Calculated results with some random noise added

Crystal	Space group	System	Method	Remark	Result
wurtzite AlN	-	Mo(i) carrying total charge +2, unpaired electrons: 2	approximate HSE06	-	rate-limiting migration barrier (within the (0 0 1) plane) 2.17 eV
o-HfO2	Pca21	nearest-neighbor pair of an Y atom occupying a Hf site and substitutional N on the O sublattice	approximate HSE06	N_O–Y_Hf(+4) has rearranged away from the named sites; N_O–Y_Hf(+4) may not be converged; the host may rearrange around N_O(+5); N_O(+5) may not be converged	energy released by the reaction N_O(+5) + Y_Hf(-1) → N_O–Y_Hf(+4) 1.46 eV
4H-SiC	-	F on C's site next to Mg on Si's site	approximate HSE06	-	charge transition level (+1/-1) below the conduction band minimum 1.65 eV
α-Al2O3	-	F on the O sublattice in the first coordination shell of the Zr-on-Al substitution	approximate HSE06	-	transition level above valence band (0/-1) 6.33 eV